These calculated values have been blurred a little, so none is exact

compound  space group  case  theory  remark  result
rhombohedral LaAlO3  -  W_i in the +2 charge state, unpaired electrons: 2  approximate HSE06  If the spin changes on the way, to 0 unpaired electrons, the barrier in r2SCAN could be as low as 1.05 eV, or lower if opposite spins part; If the spin changes on the way, to 0 unpaired electrons, the barrier in HSE06 could be as low as 1.02 eV, or lower if opposite spins part  hopping barrier for long-range diffusion (along [1 2 -1]) 1.74 eV
Al  Fm-3m  Re_Al-V_Al pair, fcc  approximate r2SCAN  The lowest form has the vacancy as far from the guest as the definition allows, so they may repel, and be kept together only by the definition  migration energy (in all three dimensions) 2.68 eV
bixbyite yttrium oxide  -  interstitial vanadium diffusion, doubly positive, unpaired electrons: 3  approximate r2SCAN  -  3D migration barrier 2.26 eV
Ge  Fd-3m  vanadium migration by the interstitial mechanism, diamond-cubic, charge +2, unpaired electrons: 3  approximate HSE  -  migration barrier for 3D percolation 0.74 eV
cubic BN  -  Cl interstitial, q = -1  approximate r2SCAN  The final single points moved r2SCAN's barrier by +0.13 eV, so it depends on the k-points, or on which electronic state a run finds; At the highest saddle the closed shell isn't the lowest electronic state; If the spin changes on the way, to 2 unpaired electrons, the barrier in r2SCAN in the smaller cell could be as low as 2.69 eV  migration barrier (in all three dimensions) 2.44 eV
ZrO2  P21/c  In migration by the vacancy mechanism, monoclinic, on Zr's site, paired with a vacancy of Zr, charge -5  approximate HSE06  The guest and the vacancy have formal charges of one sign, so they may repel, and be kept together only by the definition  diffusion barrier (along [0 0 1]) 2.05 eV
MgO  Fm-3m  Sn migration by the interstitial mechanism, rock-salt, charge +2  approximate r2SCAN  -  migration barrier (in all three dimensions) 1.73 eV
Ga2O3  C2/m  Cl migration by the interstitial mechanism, β-phase, charge +1  approximate r2SCAN  -  kinetic barrier to long-range diffusion (along [0 1 0]) 0.31 eV